compound  symmetry  theory  remark  result
C4H8AsOPS2  P-1  ML-GW (G0W0@r²SCAN)  -  estimated bandgap energy 5.33 eV
Rb3AcAs2O8  P-3m1, trigonal  ML-r2SCAN meta-GGA  -  total (electronic + ionic) dielectric constant 11.3
junction between β-AlIn0.25Ga0.75O3 and β-In0.25Ga1.75O3, strained to β-Al0.5Ga1.5O3 (−201)  -  an ML model of a dielectric-dependent hybrid + SOC  this method failed a lab check  E_c(β-In0.25Ga1.75O3) - E_c(β-AlIn0.25Ga0.75O3) -0.68 eV
Nb3InO9(1 0 -1)  P21/c, monoclinic  ML-r2SCAN meta-GGA  -  IP 7.29 eV
TaMn2Fe3Co3  Pmm2  ML-r2SCAN meta-GGA  -  estimated bandgap energy 0.00 eV
La4Ti2Nb4Rh19  P4/mmm  ML-r2SCAN meta-GGA  -  bulk modulus B 183 GPa
Hf2TiAgC  P4/mmm  ML-DFT (PBEsol)  -  formation energy -0.43 eV per atom
amorphous Ga2O3 on GaN  -  ML-r²SCAN with hybrid band edges  a learned potential made the glass; this method failed a lab check  conduction band discontinuity (Ga2O3 relative to GaN) 0.35 eV